Surrogate-model predictions for known or invented materials (not first-principles results)

| compound | symmetry | method | largest on-site spin moment (sphere-integrated) [μB] |
|---|---|---|---|
| Hf5Ti2Cr4FeSn | R3m, rhombohedral | ML-r2SCAN | 2.53 |
| ZrMnB4 | Pbam, orthorhombic | ML-r2SCAN | 1.70 |
| TlCrMo2O8 | R3, rhombohedral | ML-r2SCAN+U | 2.46 |
| MnSn2Se4 | Cmmm, orthorhombic | ML-r2SCAN | 4.15 |
| FePd2F6 | C2/c, monoclinic | ML-r2SCAN+U+rVV10 | 3.64 |
| RuNiB3 | Cmcm, orthorhombic | ML-r2SCAN | 0.33 |
| HfFePd2 | P4/mmm, tetragonal | ML-r2SCAN | 2.71 |
| NbIr2Zn | Fm-3m, cubic | ML-r2SCAN | 0.44 |